Estimated by a model fitted to DFT

Compound, Symmetry, System, Functional, Remark, Result
α-Al2O3, R-3c, vacancy of Al next to a vacancy of Al, ML-predicted HSE, shallow levels aren't counted, transition level ε(+2/+1) measured from the VBM 0.79 eV
4H-SiC, P63mc, P on C's site next to interstitial Li, ML-HSE, shallow levels aren't counted, transition level ε(+2/0) measured from the VBM 2.51 eV
w-aluminum nitride, -, Sc–C defect pair (ScAl–CAl), ML-HSE, -, binding energy (positive = bound) for neutral pair from neutral constituents 0.61 eV
wurtzite zinc oxide, P6_3mc, "Zn-vacancy-assisted migration of Zn-site Si, q = -2", ML-predicted r²SCAN, -, migration barrier 2.03 eV
monoclinic HfO2, P21/c, In on Hf's site next to P on Hf's site, ML-predicted HSE, -, binding energy (positive = bound) for In_{Hf}× + P_{Hf}• -> (In_{Hf}-P_{Hf})• 0.57 eV
silicon-I, -, Cl–Al defect pair (Cl_{i}–Al_{Si}), ML-HSE, -, binding energy (positive = bound) for neutral pair from neutral constituents 2.07 eV
c-boron arsenide, -, F–Ba defect pair (FAs–BaB), estimated HSE, -, binding energy (positive = bound) for Ba_{B}′ + F_{As}× -> (Ba_{B}-F_{As})′ 2.94 eV
zincblende indium phosphide, -, complex formed by vanadium at an interstitial site and a Se substitutional on P, ML-estimated HSE, -, binding energy (positive = bound) for Se_{P}• + vanadium_{i}•• -> (Se_{P}-vanadium_{i})••• -0.67 eV